## AuZr on amorphous ZrO2
ML-r2SCAN results
remark: a learned potential made the glass
unrelaxed work of separation: 3.37 J/m²